ML estimates for materials that may not exist (not first-principles results)

ML-r2SCAN run on YbZn2(O2)(PO4)2 (space group C2/c) (remark: without LO-TO splitting) finished: maximum zone-center phonon frequency (no LO-TO splitting) = 1266 cm⁻¹
ML-r²SCAN+U+rVV10 run on K3Cr2PdI9 (space group P21) (remark: without LO-TO splitting) finished: maximum zone-center phonon frequency (no LO-TO splitting) = 238 cm⁻¹